Rough figures, taken from calculations and perturbed at random

We ran approximate DFT (r2SCAN) on migration of the Cr interstitial in aluminum nitride (q=+3, unpaired electrons: 3) and found that its migration barrier in the (0 0 1) plane is 2.69 eV.
We ran approximate DFT (r2SCAN) on migration of the Co interstitial in rutile tin dioxide (q=+2, unpaired electrons: 3) and found that its migration barrier Em in the [0 0 1] direction is 0.31 eV.
When migration of the Se(P)–Vac(P) pair in indium phosphide (q=0) is calculated with approximate hybrid DFT (HSE06), the 3D migration barrier is 2.27 eV.
We ran approximate DFT (r2SCAN) on migration of the Mo(Ni)–Vac(Ni) pair in orthorhombic nickel monosilicide and found that its migration barrier Em in the [0 1 0] direction is 2.7 eV.
We ran approximate DFT (r2SCAN) on migration of the Ag(Co)–Vac(Co) pair in hcp cobalt and found that its migration barrier in the (0 0 1) plane is 0.72 eV.
We ran approximate DFT (r2SCAN) on migration of the Al interstitial in bixbyite yttrium oxide (q=+3) and found that its 3D migration barrier is 1.59 eV.
When migration of the Pt interstitial in rutile titanium dioxide (q=+2) is calculated with approximate hybrid DFT (HSE06), the migration barrier Em in the [0 0 1] direction is 1.31 eV.
When migration of the In interstitial in zircon-type ZrSiO4 (q=+1) is calculated with approximate DFT (r2SCAN), the migration barrier Em in the [0 0 1] direction is 0.81 eV.
When migration of the Al interstitial in 4H-silicon carbide (q=+1) is calculated with approximate hybrid DFT (HSE06), the migration barrier in the (0 0 1) plane is 1.33 eV.
When migration of the Ni interstitial in fluorite-type calcium fluoride (q=+2, unpaired electrons: 2) is calculated with approximate hybrid DFT (HSE06), the 3D migration barrier is 1.83 eV.
When migration of the Fe interstitial in α-quartz germanium dioxide (q=+3, unpaired electrons: 5) is calculated with approximate hybrid DFT (HSE06), the migration barrier Em in the [0 0 1] direction is 0.09 eV.
When migration of the C interstitial in orthorhombic disilicon dinitride oxide (q=-2) is calculated with approximate hybrid DFT (HSE06), the migration barrier Em in the [0 0 1] direction is 2.23 eV.